Surrogate-model predictions

- Ti<sub>5</sub>Al<sub>2</sub>C<sub>3</sub>(0001) with a LuIr<sub>2</sub>(111) overlayer: ML-predicted r²SCAN+rVV10 work of separation 5.64 J m⁻²
- InSe(0001) [P-6m2] with an Y<sub>3</sub>Ge<sub>4</sub>(001) overlayer: ML-predicted r²SCAN+rVV10 (remark: this method failed a lab check: work of separation) work of separation 0.72 J m⁻²
- BeS(111)A with a CrGeTe<sub>3</sub>(0001) overlayer: ML-predicted r²SCAN+rVV10 work of separation 0.36 J m⁻²
- Fddd SrN6(001) on P3121 Te(10-10): ML-predicted r²SCAN+rVV10 work of separation 0.22 J m⁻²
- CoSn<sub>2</sub>(100) with an YPt<sub>2</sub>(111) overlayer: ML-predicted r²SCAN+rVV10 work of separation 2.53 J m⁻²
- I4/mmm Pt2Si(100) on R-3m Bi(01-15): ML-predicted r²SCAN+rVV10 work of separation 1.39 J m⁻²
- NiSb(0001) with a V<sub>3</sub>Sb(100) overlayer: ML-predicted r²SCAN+rVV10 work of separation 3.9 J m⁻²
- CoF<sub>2</sub>(101) with a PdGe(011) overlayer: ML-predicted r²SCAN+rVV10 (remark: this method failed a lab check: work of separation) work of separation 0.64 J m⁻²
- Rh(100) with a Nb<sub>3</sub>Ge(100) overlayer: ML-predicted r²SCAN+rVV10 work of separation 5.65 J m⁻²
- AlPO<sub>4</sub>(0001) with an Yb(111) overlayer: ML-predicted r²SCAN+rVV10 (remark: this method failed a lab check: work of separation) work of separation 2.17 J m⁻²
- ferroelectric orthorhombic ZrO<sub>2</sub>(100) with a TmMg(110) overlayer: ML-predicted r²SCAN+rVV10 (remark: this method failed a lab check: work of separation) work of separation 2.04 J m⁻²
- PdSe<sub>2</sub>(001) with a Ga<sub>2</sub>Te<sub>5</sub>(121) overlayer: ML-predicted r²SCAN+rVV10 work of separation 0.32 J m⁻²
- LaN(100) with a Ti<sub>5</sub>Si<sub>3</sub>(10-10) overlayer: ML-predicted r²SCAN+rVV10 (remark: this method failed a lab check: work of separation) work of separation 2.58 J m⁻²
- P63/mmc C(0001) on Fd-3m ScNi2(100): ML-predicted r²SCAN+rVV10 work of separation 1.13 J m⁻²
- Cu<sub>3</sub>TaS<sub>4</sub>(100) with a ZrSiS(001) overlayer: ML-predicted r²SCAN+rVV10 (remark: this method failed a lab check: work of separation) work of separation 0.57 J m⁻²
- PtTe<sub>2</sub>(0001) with a Nb<sub>5</sub>Se<sub>4</sub>(100) overlayer: ML-predicted r²SCAN+rVV10 work of separation 0.29 J m⁻²
- InP(111)B with a Pr<sub>2</sub>O<sub>2</sub>S(0001) overlayer: ML-predicted r²SCAN+rVV10 work of separation 0.93 J m⁻²
- Ni<sub>2</sub>Ge(101) with an InTe(111) overlayer: ML-predicted r²SCAN+rVV10 work of separation 1.72 J m⁻²
- TiN(100) with an YSi(001) overlayer: ML-predicted r²SCAN+rVV10 work of separation 1.22 J m⁻²
- NdSb(100) with a LaTe(100) overlayer: ML-predicted r²SCAN+rVV10 work of separation 1.28 J m⁻²
- P4/mmm MnIr(110) on P-3m1 CaMg2As2(0001): ML-predicted r²SCAN+rVV10 (remark: this method failed a lab check: work of separation) work of separation 1.96 J m⁻²
- cubic CdSe(110) with a Pd<sub>2</sub>B(010) overlayer: ML-predicted r²SCAN+rVV10 (remark: this method failed a lab check: work of separation) work of separation 1.1 J m⁻²
- R-3m Sr2NBr(10-14) on R3m CsGeI3(11-20): ML-predicted r²SCAN+rVV10 work of separation 0.27 J m⁻²
- LaInO<sub>3</sub>(001) with a BaZnF<sub>4</sub>(010) overlayer: ML-predicted r²SCAN+rVV10 work of separation 1.07 J m⁻²